ML estimates (not calculations)

Crystal	Symmetry	System	Method	Surface energy σ [J/m2]
hexagonal TiNbSn(20-21) slab	P63/mmc	-	ML-RPBE	1.48
orthorhombic RhFe2N3(010) slab	Imm2	-	ML-r²SCAN	1.40
rhombohedral YIrH6(01-12) slab	R-3m	-	ML-r²SCAN	0.40
tetragonal Tl2NF3(100) slab	P42/mcm	-	ML-r²SCAN	0.13
rhombohedral yttrium scandate(02-21) slab	R-3	-	ML-r²SCAN	1.42
hexagonal tantalum monosulfide(10-10) slab	P-6m2	-	ML-r²SCAN	0.95
BaYPd2Pt4	C2	(100) surface	ML-r²SCAN	1.17
hexagonal Fr2Ag(11-22) slab	P63/mmc	-	ML-r2SCAN+rVV10	0.15
monoclinic Ra4Al7GaSe14O2(001) slab	C2/m	-	ML-r2SCAN+rVV10	0.52
cubic tin ditelluride(100) slab	I213	-	ML-r2SCAN+rVV10	0.24
tetragonal Zr5GeSb2(100) slab	I4/mcm	-	ML-r2SCAN+rVV10	1.70
CrNCl	P4/nmm	(001) surface	ML-r2SCAN+rVV10	0.12
orthorhombic Ag8SiS6(210) slab	-	-	ML-r²SCAN	0.32
orthorhombic Cu5Zn3(021) slab	Cmmm	-	ML-r²SCAN	1.47
Sb2PdIr	Fm-3m	(111) surface	ML-r²SCAN	0.48
Ta2NiB2	Immm	(010) surface	ML-r²SCAN	3.40
cubic La3ZnO(110) slab	Pm-3m	-	ML-r2SCAN+rVV10	1.16
orthorhombic Tl2SnBi(131) slab	Pbcm	-	ML-r2SCAN+rVV10	0.46
Y2MnBe4Ge2	I4/mmm	(101) surface	ML-r²SCAN	1.60
cubic cobalt monosilicide(210) slab	P213	-	ML-r²SCAN	2.25
hexagonal ScHf3(0001) slab	P63/mmc	-	ML-r²SCAN	1.88
MoNb4Au3	R3	(0001) surface	ML-r²SCAN	1.65
Mn3Sn2Ge	P6/mmm	(10-11) surface	ML-r²SCAN	1.03
monoclinic La12Co5Ru(31-1) slab	C2/m	-	ML-r2SCAN+rVV10	0.74